Surrogate-model predictions

Crystal & Method & Remark & Result \\
\hline
film of ZrAl3(001) on Ca(111) & surrogate r2SCAN+rVV10 & - & separation work 1.8 J m⁻² \\
film of Cu3TaS4(110) on YScO3(100) & surrogate r2SCAN+rVV10 & - & separation work 1.1 J m⁻² \\
Y(0001)/PbWO4(001) & surrogate r2SCAN+rVV10 & this method failed a lab check: a work of adhesion's change between two substrates & ideal work of separation (W_sep) 2.1 J m⁻² \\
film of In(001) on TlAlF4(001) & surrogate r2SCAN+rVV10 & this method failed a lab check: work of separation & separation work 0.2 J m⁻² \\